Estimates, from a fitted model

# ML-estimated electrical resistivity ρ [μΩ cm]; ML-estimated enthalpy of formation ΔH_f [eV/atom]; ML-estimated atomic volume [Å³]; ML-estimated bulk modulus B [gigapascals]; ML-estimated total thermal conductivity [W m⁻¹ K⁻¹]
Mo0.96B0.04 [Im-3m]: 8.0 -0.04 15.13 270 103
CaFe4As12: 355 -0.33 16.88 120 3.29
Al$_{2}$Ag: 7.4 -0.06 16.88 100 103
Eu$_{0.94}$Ce$_{0.06}$NiGe$_{3}$: 48.1 -0.57 18.70 80 17.9
NaAl$_{0.98}$Ga$_{0.02}$Ge [P4/nmm]: 1031 -0.28 21.7 38 3.06
Al$_{2}$Co: 28.7 -0.40 13.65 130 32.0
Ba2Co3Mn3Si4: 108 -0.40 17.82 76 4.47
Ta$_{7}$Fe$_{6}$B$_{8}$: 59 -0.61 10.78 280 24.6